# Predictions of a model fitted to DFT for real and hypothetical materials (not simulated directly)

V$_{3}$In$_{2}$O$_{9}$F$_{3}$ [P2/m, no. 10] by ML-r2SCAN+rVV10 -> bulk elastic modulus 71 GPa
VAu$_{5}$ [C2/m, no. 12] by ML-DFT (r2SCAN) -> bulk elastic modulus 146 GPa
Sr$_{9}$Ga$_{7}$Sn$_{3}$Pt$_{2}$ [I$\bar{4}$2d, no. 122] by ML-DFT (r2SCAN) -> bulk elastic modulus 42.4 GPa
Dy$_{4}$Gd$_{4}$Cu$_{4}$ZrTiO$_{20}$ [P$\bar{1}$, no. 2] by ML-r2SCAN+U -> bulk elastic modulus 162 GPa
TlGeTe [Pnma] by ML-r2SCAN+rVV10 -> bulk elastic modulus 25.2 GPa
CaTaSbO6 [P-31c] by ML-DFT (r2SCAN) -> bulk elastic modulus 108 GPa
AgTiNbO$_{5}$ [Pccm, no. 49] by ML-DFT (r2SCAN) -> bulk elastic modulus 105 GPa
La3Y6Sc6Sb2Au [C2/m] by ML-DFT (r2SCAN) -> bulk elastic modulus 50.7 GPa
La$_{2}$Ir$_{7}$ [R$\bar{3}$m, no. 166] by ML-DFT (r2SCAN) -> bulk elastic modulus 217 GPa
BaCoGa$_{3}$ [Pm$\bar{3}$m, no. 221] by ML-DFT (r2SCAN) -> bulk elastic modulus 71 GPa
Mn$_{4}$Fe$_{3}$CoSi$_{4}$ [P3m1, no. 156] by ML-DFT (r2SCAN) -> bulk elastic modulus 167 GPa
Ca$_{5}$La$_{2}$Lu$_{2}$PdO$_{12}$ [P2$_{1}$, no. 4] by ML-DFT (r2SCAN) -> bulk elastic modulus 119 GPa